Surrogate-model predictions

formula, theory, remark, result
P-6m2 ZrTe(10-11) on I4/mmm In(101), ML-predicted r2SCAN+rVV10, -, separation work 1.71 J/m²
SrP(10-10)/Mg2GeO4(110) interface, ML-predicted r2SCAN+rVV10, -, separation work 2.45 J/m²
Pm-3m TaIr3(111) on Pm-3m Ni3Si(111), ML-predicted r2SCAN+rVV10, -, separation work 4.76 J/m²
Cu(001) on B2O3(01−11) (trigonal boria structure), ML-predicted r2SCAN+rVV10, this method failed a lab check: a work of adhesion's change between two substrates, ideal work of separation (W_sep) 0.36 J/m²
Ta5Ge3(110)/AgInTe2(110) interface, ML-predicted r2SCAN+rVV10, this method failed a lab check: work of separation, separation work 2.07 J/m²
RuS2(100)/CaS(100) interface, ML-predicted r2SCAN+rVV10, -, separation work 1.03 J/m²
Sc(0001) bonded to Sr-terminated SrSnO3(010), ML-predicted r2SCAN+rVV10, this method failed a lab check: a work of adhesion's change between two substrates, ideal work of separation (W_sep) 1.75 J/m²
V3Si(100)/CdO(100) interface, ML-predicted r2SCAN+rVV10, this method failed a lab check: work of separation, separation work 2.63 J/m²